Surrogate-model predictions

At the ML-estimated r2SCAN+rVV10 level, kesterite Cu2ZnGeTe4(001) covered by bcc vanadium(100) (remark: this method failed a lab check: work of separation) shows a work of separation (WoS) of 2.84 J/m². According to ML-estimated r2SCAN+rVV10, tetragonal silver aluminum sulfide (101) covered by hexagonal Pt2Ge(10-11) (remark: this method failed a lab check: work of separation) has a work of separation (WoS) of 1.35 J/m². At the ML-estimated r2SCAN+rVV10 level, Pm-3m MgAg(111) on Fm-3m CoSi2(111) shows a work of separation (WoS) of 2.1 J/m². According to ML-estimated r2SCAN+rVV10, P4/mmm TiAl(101) on P63/mmc AgCoO2(0001) (remark: this method failed a lab check: work of separation) has a work of separation (WoS) of 2.66 J/m². According to ML-estimated r2SCAN+rVV10, monoclinic tantalum trisulfide (10-1) covered by rhombohedral arsenic(0001) has a work of separation (WoS) of 0.25 J/m². At the ML-estimated r2SCAN+rVV10 level, orthorhombic Ag3Sn(021) covered by rutile ruthenium dioxide (100) shows a work of separation (WoS) of 1.34 J/m². At the ML-estimated r2SCAN+rVV10 level, rhombohedral nickel chloride (0001) covered by cubic cadmium fluoride (111) shows a work of separation (WoS) of 0.26 J/m². According to ML-estimated r2SCAN+rVV10, rhombohedral aluminum carbide (0001) covered by cubic barium stannate (100) has a work of separation (WoS) of 1.81 J/m². According to ML-estimated r2SCAN+rVV10, P213 CoSi(111) on Fm-3m Au(111) has a work of separation (WoS) of 2.56 J/m². According to ML-estimated r2SCAN+rVV10, tetragonal Si3Ge(110) [diamond structure (100)] covered by orthorhombic rubidium trisulfide (010) has a work of separation (WoS) of 1.42 J/m². According to ML-estimated r2SCAN+rVV10, rock-salt indium monotelluride (100) covered by hexagonal cobalt(0001) has a work of separation (WoS) of 1.84 J/m². At the ML-estimated r2SCAN+rVV10 level, tetragonal AlInAs2(100) [zincblende (110)] covered by cubic xenon(100) shows a work of separation (WoS) of 0.17 J/m².